| Crystal | Functional | Wad (unrelaxed) [J/m2] |
|---|---|---|
| single-layer GaSe on a Rh(100) electrode | ML-r2SCAN+rVV10 | 1.29 |